Estimated by a model fitted to DFT

At the ML-HSE06 level, one N atom in place of a host O atom with one Li atom in an interstitial position as its nearest neighbour in alpha-quartz GeO2 shows a pair binding energy (N_O(+1) + Li_i(+1) → N_O–Li_i(+2)) of -0.87 eV.

According to surrogate HSE06, substitutional Mg on the Zr site adjacent to one In atom in place of a host Si atom in zircon, ZrSiO4 (remark: shallow levels aren't counted) has a CBM-referenced depth of ε(0/-1) of 5.49 eV.

At the ML-predicted HSE06 level, the V_Ga-Li_i complex in wurtzite GaN (remark: shallow levels aren't counted) shows an energy of the 0/-1 transition below the conduction band bottom of 2.15 eV.

According to estimated HSE06, a single Mo atom replacing Ti next to the Ni_Ti substitutional defect in rutile TiO2 (P42/mnm) has a binding energy (positive if they attract) (Mo_Ti(+1) + Ni_Ti(-2) → Mo_Ti–Ni_Ti(-1)) of 0.21 eV.

According to ML-estimated HSE06, Ta on Zn's site next to interstitial vanadium (V, which isn't a vacancy) in wurtzite ZnO (P63mc) has a binding energy (positive if they attract) (Ta_Zn(+1) + vanadium_i(+1) → Ta_Zn–vanadium_i(+2)) of -0.17 eV.

At the ML-estimated r2SCAN level, interstitial As, q = -1 in 4H-SiC shows an energy barrier for diffusion (excluding formation) of 1.61 eV.

According to ML-estimated HSE06, the Se_O substitutional defect adjacent to the N_O substitutional defect in polar orthorhombic HfO2 has a binding energy associated with N_O(+3) + Se_O(+2) → N_O–Se_O(+5) of 0.84 eV.

According to estimated HSE06, a single Al atom replacing Si adjacent to a single Si vacancy in silicon has a binding energy (positive if they attract) (Al_Si(-1) + v_Si(+2) → Al_Si–v_Si(+1)) of 1.73 eV.

At the surrogate HSE06 level, the Ba-on-In substitution as a nearest neighbour of Ti occupying one In site in cubic In2O3 (remark: shallow levels aren't counted) shows a +1/0 thermodynamic level (from VBM) of 0.57 eV.

According to ML-estimated HSE06, Be on the Zn sublattice and an interstitial N atom on neighbouring sites in InGaZnO4 (P2/m) (an ordered alloy) (remark: shallow levels aren't counted) has a +2/+1 level relative to the VBM of 1.28 eV.

At the estimated HSE06 level, the As_Hf-V_Zr complex in HfZrO4 (Pc) (an ordered alloy) (remark: shallow levels aren't counted) shows a E(-5/-7) − E_VBM of 5.32 eV.

At the estimated HSE06 level, boron in place of one zinc atom paired with a N_i interstitial in zinc-blende ZnS (remark: shallow levels aren't counted) shows a +1/0 ionization level above the VBM of 0.77 eV.

According to estimated r2SCAN, substitutional Bi on the Ta sublattice diffusing with a Ta vacancy in WC-type TaN has a long-range migration barrier of 4.01 eV.

At the estimated r2SCAN level, Se in interstitial configuration, q = +2 in ZrO2 (monoclinic) shows a migration barrier of 2.49 eV.

At the ML-predicted HSE06 level, substitutional Cu on the B sublattice next to an extra, interstitial O atom in zinc-blende BAs (remark: shallow levels aren't counted) shows a ε(-1/-2) − E_V of 1.33 eV.

According to surrogate HSE06, As substituting for Si and one K atom in an interstitial position on neighbouring sites in low quartz (SiO2) has a binding energy of the -2 complex of 0.68 eV.